ML-r²SCAN+rVV10 gives Ir3Si4(100) deposited on CaMg2As2(10-11) a shortest distance across of 2.45 Å.
ML-r²SCAN+rVV10 predicts that SrTa2O6(101) deposited on CdCN2(01-12) has a shortest distance across of 2.24 Å.
ML-r²SCAN+rVV10 gives Ca3BiN(110) deposited on MgO(100) a shortest distance across of 2.47 Å.
ML-r²SCAN+rVV10 predicts that NbTe4(100) deposited on Sc2O3(110) has a shortest distance across of 2.77 Å.
ML-r²SCAN+rVV10 gives RuB2(110) deposited on Li2Te(110), lattice match 3 a shortest distance across of 2.27 Å.
ML-r²SCAN+rVV10 gives TiB(001) deposited on AlInAs2(100) [zincblende (110)] a shortest distance across of 2.09 Å.
ML-r²SCAN+rVV10 gives Hf5Ge3(10-10) deposited on CrSBr(001) a shortest distance across of 2.67 Å.
ML-r²SCAN+rVV10 predicts that Nb3Pt(111) deposited on trigonal GeO2(10-10) has a shortest distance across of 2.05 Å.
ML-r²SCAN+rVV10 gives In(110) deposited on Ta5B6(010) a shortest distance across of 2.38 Å.
ML-r²SCAN+rVV10 predicts that SrO(100) deposited on YN(100) has a shortest distance across of 2.47 Å.
ML-r²SCAN+rVV10 predicts that LaZn(100) deposited on InP(110) has a shortest distance across of 2.59 Å.
ML-r²SCAN+rVV10 gives Ar(111) deposited on PdTe(10-10) a shortest distance across of 3.71 Å.
ML-r²SCAN+rVV10 gives Ir(111) deposited on InN(10-10) a shortest distance across of 2.06 Å.
ML-r²SCAN+rVV10 predicts that P4/mmm Sr2Nb5O9(001) on P4mm BaTiO3(100) has a shortest distance across of 2.06 Å.
ML-r²SCAN+rVV10 gives YScO3(001) deposited on Dy(10-11) a shortest distance across of 2.19 Å.
ML-r²SCAN+rVV10 gives Ca3SnO(100) deposited on FeS2(100) a shortest distance across of 2.57 Å.